Estimates for ideal, clean interfaces

With surrogate r2SCAN+rVV10, we obtain for FePt(001) [P4/mmm] on WSi2(001) [I4/mmm] a W_sep of 4.4 J/m^2.
Calculations on Mg(0001) [P63/mmc] on Pt2Te3(0001) [R-3m] with surrogate r2SCAN+rVV10 yield a W_sep of 0.7 J/m^2.
Calculations on Li(110) [Im-3m] on YVO4(110) [I41/amd] with surrogate r2SCAN+rVV10 (remark: this method failed a lab check: work of separation) yield a W_sep of 1.3 J/m^2.
Calculations on Pd2Si(10-10) [P-62m] on V(110) [Im-3m] with surrogate r2SCAN+rVV10 yield a W_sep of 4.3 J/m^2.
Calculations on Pna21 MgSiN2(010) on R-3c RhF3(01-12) with surrogate r2SCAN+rVV10 yield a W_sep of 2.7 J/m^2.
With surrogate r2SCAN+rVV10, we obtain for Sn(110) [I41/amd] on RuAl2(001) [Fddd] (remark: this method failed a lab check: work of separation) a W_sep of 2.1 J/m^2.
With surrogate r2SCAN+rVV10, we obtain for P-3m1 MgBr2(0001) on R3m KBrO3(11-20) a W_sep of 0.2 J/m^2.
With surrogate r2SCAN+rVV10, we obtain for P63/mmc MnSb(10-10) on I-42d CuInS2(101) (remark: this method failed a lab check: work of separation) a W_sep of 1 J/m^2.
With surrogate r2SCAN+rVV10, we obtain for AlInP2(100) [P-4m2] [zincblende (110)] on Ba2CaWO6(101) [I4/m] a W_sep of 1.1 J/m^2.
Calculations on Ba(110) on top of Mo2C(101) with surrogate r2SCAN+rVV10 (remark: this method has passed no lab check, and failed one on pairs that react) yield a W_sep of 2.1 J/m^2.
With surrogate r2SCAN+rVV10, we obtain for MnPd(110) [P4/mmm] on Cu(110) [Fm-3m] a W_sep of 2.9 J/m^2.
With surrogate r2SCAN+rVV10, we obtain for Mo(100) [Im-3m] on Pr2O3(110) [Ia-3] (remark: this method failed a lab check: work of separation) a W_sep of 1.9 J/m^2.
With surrogate r2SCAN+rVV10, we obtain for Ti(10-10) [P63/mmc] on YCu5(11-21) [P6/mmm] a W_sep of 3.7 J/m^2.
Calculations on ZrSi2(001) [Cmcm] on Ni2Si(100) [Pnma] with surrogate r2SCAN+rVV10 yield a W_sep of 3.6 J/m^2.
Calculations on MgAg(110) [Pm-3m] on AlGaN2(010) [Pmc21] [wurtzite (10-10)] with surrogate r2SCAN+rVV10 (remark: this method failed a lab check: work of separation) yield a W_sep of 1.7 J/m^2.
Calculations on Pm(0001) [P63/mmc] on BeO(0001)A [P63mc] with surrogate r2SCAN+rVV10 (remark: this method failed a lab check: work of separation) yield a W_sep of 1.6 J/m^2.